Machine-learning estimates, not calculations

estimated HSE06 run on In2O3 (Ia-3), Br_int in the +3 charge state, bixbyite finished: long-range migration barrier = 1.48 eV
ML-predicted HSE06 run on wurtzite ZnO, single H interstitial immediately neighbouring the Zn_i defect finished: binding energy of the pair in charge state +1 = -0.23 eV
ML-predicted HSE06 run on sinoite (Si2N2O), substitutional Mo on the Si site and Na at an interstitial site side by side (remark: shallow levels aren't counted) finished: thermodynamic charge transition level (+2/+1) from the valence band = 1.58 eV
surrogate HSE06 run on β-Si3N4, substitutional Be on the Si sublattice paired with substitutional O on the N sublattice finished: binding energy (positive if they attract) (Fermi level at mid-gap) = 2.6 eV
surrogate DFT-HSE06 run on monoclinic ZrO2 (No. 14), Li in an interstitial position next to vanadium in an interstitial position (remark: shallow levels aren't counted) finished: (4+/3+) thermodynamic transition level above the valence band edge = 2.22 eV
ML-estimated HSE06 run on zinc-blende ZnTe, nearest-neighbor pair of the tellurium vacancy and gallium replacing a zinc atom finished: binding energy (attraction positive) for Ga_Zn(-1) + v_Te(0) → Ga_Zn–v_Te(-1) = 0.68 eV
surrogate HSE06 run on α-Al2O3, Hf_Al-W_Al pair finished: complex binding energy, Hf_Al(0) + W_Al(-1) → Hf_Al–W_Al(-1) = 1.79 eV
ML-estimated r2SCAN run on bixbyite Y2O3, diffusing F interstitials in charge state +1 finished: diffusion barrier = 1.94 eV
ML-estimated HSE06 run on monoclinic HfO2, C atom at an interstitial site paired with a Li interstitial finished: pair binding energy at total charge +2 = -0.01 eV
estimated HSE06 run on beta-SiC, substitutional Al on the Si sublattice next to Cl at a C site finished: binding energy (positive if they attract) (Fermi level at the valence band's top) = 1.88 eV
surrogate r2SCAN run on crystalline InGaZnO4, with Ga and Zn ordered in rows, interstitially diffusing Lu carrying total charge +3 finished: migration energy = 1.43 eV
surrogate HSE06 run on silicon, first-neighbour pair formed by substitutional Ag on the Si site and a single O interstitial finished: binding energy (positive if they attract) (between neutral defects) = 0.5 eV
surrogate HSE06 run on hafnon, HfSiO4, Be_Si-Ge_Si pair (remark: shallow levels aren't counted) finished: -2/-4 transition level relative to the CBM (downward) = 0.77 eV
ML-predicted HSE06 run on bulk 2H-WSe2, nearest-neighbour configuration of the Ge-on-W substitution and C at a site normally held by Se finished: complex binding energy for total charge -1 = 0.33 eV
estimated r2SCAN run on InP (F-43m), interstitial carbon diffusion, zinc-blende, charge -2 finished: activation energy for migration = 1.24 eV
estimated HSE06 run on A-La2O3, Sc substituting for La next to a vacant La site finished: binding energy evaluated at the conduction band's bottom = -0.09 eV